Output of a DFT surrogate for possibly hypothetical materials (not calculations)

Ba0.5Pb0.5ZrO3–K0.5Ag0.5TaO3 heterointerface, strained to GdScO3 (001) / an ML model of a dielectric-dependent hybrid with spin–orbit coupling (remark: this method failed a lab check) / electron barrier from the first layer into the second: -0.97 eV
ZnS0.25Se0.75/AlP on GaAs0.1875P0.8125(001) / ML-HSE06 with spin–orbit coupling (remark: this method failed a lab check) / electron barrier from the first layer into the second: -0.36 eV
melt-quenched amorphous Al0.8Hf0.14Zn0.06O1.54 / ML-r2SCAN+rVV10 (remark: a learned potential made the glass) / density: 4.47 g/cm³
Ca16 H48 Ra1 Sr7 in R-3, No. 148 / ML-r2SCAN / energy of formation: -0.59 eV per atom